Machine-learning estimates, not calculations

estimated HSE predicts that C on Si's site next to Cd on Si's site in diamond cubic Si (Fd-3m) (remark: shallow levels aren't counted) has a transition level above valence band (0/-1) of 0.49 eV.

ML-estimated HSE gives aluminum replacing germanium complexed with silicon replacing germanium in α-quartz GeO2 (No. 152) (remark: shallow levels aren't counted) a transition level above valence band (+1/0) of 0.58 eV.

surrogate HSE gives interstitial Cr next to interstitial Li in α-SnO (P4/nmm) (remark: shallow levels aren't counted) a transition level above valence band (+2/+1) of 0.29 eV.

estimated HSE gives As on O's site next to S on O's site in α-quartz SiO2 (P3221) (remark: shallow levels aren't counted) a transition level above valence band (+3/+2) of 0.49 eV.

ML-estimated HSE predicts that gallium replacing nitrogen complexed with an aluminum vacancy in w-AlN (remark: shallow levels aren't counted) has a transition level above valence band (+1/0) of 2.61 eV.

ML-predicted HSE gives a nitrogen-on-boron antisite complexed with niobium replacing boron in h-BN (No. 194) (remark: shallow levels aren't counted) a transition level above valence band (+1/0) of 2.62 eV.

ML-HSE predicts that Mg on Be's site next to Se on O's site in wurtzite BeO (P63mc) (remark: shallow levels aren't counted) has a transition level above valence band (+2/+1) of 1.32 eV.

ML-estimated HSE gives fluorine replacing arsenic complexed with an oxygen interstitial defect in zinc-blende GaAs (No. 216) (remark: shallow levels aren't counted) a transition level above valence band (+2/0) of 0.64 eV.

estimated HSE gives silver replacing indium complexed with zinc replacing indium in zinc-blende InP (remark: shallow levels aren't counted) a transition level above valence band (-1/-2) of 0.52 eV.

surrogate HSE gives silver replacing calcium complexed with zirconium replacing calcium in CaF2 (No. 225) (remark: shallow levels aren't counted) a transition level above valence band (0/-1) of 8.01 eV.

ML-estimated HSE predicts that Fe on W's site next to Ga on W's site in 2H-WS2 (P63/mmc) (remark: shallow levels aren't counted) has a transition level above valence band (-1/-2) of 0.58 eV.

ML-HSE predicts that lanthanum replacing aluminum complexed with tungsten replacing aluminum in alpha-Al2O3 (remark: shallow levels aren't counted) has a transition level above valence band (+1/0) of 5.18 eV.